Calculated results with some random noise added

Within approximate HSE06, substitutional P on the Si site as a nearest neighbour of Hf at a site normally held by Si in alpha-quartz SiO2 [P3221] is found to have a neutral binding energy of 0.39 eV.